Estimated by a model fitted to DFT

Ba2CaWO6(101) [I4/m]/CaPdF6(01-12) [R-3] | ML-predicted r²SCAN+rVV10 | work of separation 1.1 J/m²
Fd-3m C(110) on Pm-3m Na3OCl(110) | ML-predicted r²SCAN+rVV10 | work of separation 0.6 J/m²
P4/mmm MnPd(101) on P63mc PbI2(0001) [4H polytype] | ML-predicted r²SCAN+rVV10 (remark: this method failed a lab check: work of separation) | work of separation 0.7 J/m²
TiB(001) [Pnma]/LiO(10-10) [P63/mmc] | ML-predicted r²SCAN+rVV10 (remark: this method failed a lab check: work of separation) | work of separation 3.5 J/m²
TiB2(10-12) [P6/mmm]/CuScS2(11-20) [P3m1] | ML-predicted r²SCAN+rVV10 (remark: this method failed a lab check: work of separation) | work of separation 2.7 J/m²
ScAl3(111) [Pm-3m]/Ru(10-11) [P63/mmc] | ML-predicted r²SCAN+rVV10 | work of separation 4.7 J/m²
Pnma Cr3C(010) on Pm-3m MgPd(100) | ML-predicted r²SCAN+rVV10 | work of separation 4.1 J/m²
NdSb(100) [Fm-3m]/Cu2CdGeTe4(001) [I-42m] | ML-predicted r²SCAN+rVV10 (remark: this method failed a lab check: work of separation) | work of separation 1 J/m²